Estimates for ideal, clean interfaces

{"formula": "Sc4C3(110) on top of Lu2Sn2O7(110)", "xc": "estimated r2SCAN+rVV10", "interface separation energy [J m-2]": 3}
{"formula": "WO3(001) on top of SrHfO3(101)", "xc": "estimated r2SCAN+rVV10", "interface separation energy [J m-2]": 0.5}
{"formula": "TbVO4(100) on top of tetragonal ZrO2(101)", "xc": "estimated r2SCAN+rVV10", "interface separation energy [J m-2]": 1.4}
{"formula": "FePd(101) on top of SrGeTeO6(11-20)", "xc": "estimated r2SCAN+rVV10", "remark": "this method failed a lab check: work of separation", "interface separation energy [J m-2]": 2}
{"formula": "Bi12GeO20(100) on top of TlAlF4(001)", "xc": "estimated r2SCAN+rVV10", "interface separation energy [J m-2]": 0.4}
{"formula": "ScB12(111) on top of HoMg(100)", "xc": "estimated r2SCAN+rVV10", "interface separation energy [J m-2]": 4.3}
{"formula": "SrMg2Sb2(0001) on top of InP(110)", "xc": "estimated r2SCAN+rVV10", "interface separation energy [J m-2]": 0.8}
{"formula": "Fm-3m Pd(111) on P4/mmm K2PdCl4(001)", "xc": "estimated r2SCAN+rVV10", "remark": "this method failed a lab check: work of separation", "interface separation energy [J m-2]": 0.4}
{"formula": "Ta2GaC(0001) on top of TaC(100)", "xc": "estimated r2SCAN+rVV10", "interface separation energy [J m-2]": 4}
{"formula": "Hf2Te(001) on top of Nb5Te4(110)", "xc": "estimated r2SCAN+rVV10", "interface separation energy [J m-2]": 1.4}
{"formula": "P-62m Pd2Si(10-10) on Pm-3n Nb3Pt(111)", "xc": "estimated r2SCAN+rVV10", "interface separation energy [J m-2]": 4.3}
{"formula": "Rh(111) on top of SrPd5(11-21)", "xc": "estimated r2SCAN+rVV10", "interface separation energy [J m-2]": 3.4}
{"formula": "CuAl2(211) on top of Cr3C2(001)", "xc": "estimated r2SCAN+rVV10", "interface separation energy [J m-2]": 3.7}
{"formula": "BaPd(010) on top of bcc W(100)", "xc": "estimated r2SCAN+rVV10", "interface separation energy [J m-2]": 2.4}
{"formula": "γ-LiAlO2-type LiAlO2(100) with a Mg(0001) overlayer", "xc": "estimated r2SCAN+rVV10", "remark": "this method failed a lab check: a work of adhesion's change between two substrates", "work of interfacial separation per unit area [J m-2]": 0.3}
{"formula": "Fm-3m Au(100) on F-43m AgI(100)", "xc": "estimated r2SCAN+rVV10", "remark": "this method failed a lab check: work of separation", "interface separation energy [J m-2]": 0.9}
{"formula": "P-3m1 PtSe2(0001) on Fd-3m TiW(111) [bcc (111)]", "xc": "estimated r2SCAN+rVV10", "interface separation energy [J m-2]": 3.5}
{"formula": "TiSe2(0001) on top of NbAs(101)", "xc": "estimated r2SCAN+rVV10", "interface separation energy [J m-2]": 0.8}
{"formula": "CaMg2Sb2(0001) on top of KTbS2(0001)", "xc": "estimated r2SCAN+rVV10", "interface separation energy [J m-2]": 0.3}
{"formula": "P-6m2 ZrTe(10-11) on Fm-3m Ni(100)", "xc": "estimated r2SCAN+rVV10", "interface separation energy [J m-2]": 3.5}
{"formula": "AuI(001) on top of Ba2ZnAs2(010)", "xc": "estimated r2SCAN+rVV10", "interface separation energy [J m-2]": 0.4}
{"formula": "LaRh2(111) on top of LaZn5(0001)", "xc": "estimated r2SCAN+rVV10", "interface separation energy [J m-2]": 3}
{"formula": "RuAl(110) on top of SrAgP(10-14)", "xc": "estimated r2SCAN+rVV10", "remark": "this method failed a lab check: work of separation", "interface separation energy [J m-2]": 2.2}
{"formula": "O-terminated delafossite-type PtCoO2(0001) with a Ta(110) overlayer", "xc": "estimated r2SCAN+rVV10", "remark": "this method has passed no lab check, and failed one on pairs that react", "work of interfacial separation per unit area [J m-2]": 5.2}
{"formula": "PdP2O6(210) on top of In4Se3(100)", "xc": "estimated r2SCAN+rVV10", "interface separation energy [J m-2]": 1.4}
{"formula": "Pnma HfSi(001) on Fm-3m Co2MnSi(111)", "xc": "estimated r2SCAN+rVV10", "interface separation energy [J m-2]": 4.5}
{"formula": "BiF3(100) on top of cubic CuI(111)B", "xc": "estimated r2SCAN+rVV10", "interface separation energy [J m-2]": 0.4}
{"formula": "ZrTe(10-10) on top of BaZnF4(110)", "xc": "estimated r2SCAN+rVV10", "remark": "this method failed a lab check: work of separation", "interface separation energy [J m-2]": 0.5}
{"formula": "R-3m KErTe2(0001) on F-43m InAs(111)A", "xc": "estimated r2SCAN+rVV10", "interface separation energy [J m-2]": 0.3}
{"formula": "Ru7B3(10-10) on top of Ga4GeO8(001)", "xc": "estimated r2SCAN+rVV10", "remark": "this method failed a lab check: work of separation", "interface separation energy [J m-2]": 2}
{"formula": "Co2MnGa(100) on top of Ca4As2O(001)", "xc": "estimated r2SCAN+rVV10", "remark": "this method failed a lab check: work of separation", "interface separation energy [J m-2]": 1.6}
{"formula": "Pd3Sn(110) on top of TlBiTe2(10-14)", "xc": "estimated r2SCAN+rVV10", "remark": "this method failed a lab check: work of separation", "interface separation energy [J m-2]": 1.8}